Machine-learning estimates, not calculations

A single Ca atom replacing Ga with C on the N sublattice as its nearest neighbour in wurtzite GaN (P63mc) was studied in ML-predicted HSE06, where its binding energy for C_N(+1) + Ca_Ga(+1) → C_N–Ca_Ga(+2) equals 2.18 eV. Within surrogate HSE06, diffusing B interstitials with charge +3 in diamond is found to have a migration energy of 1.24 eV.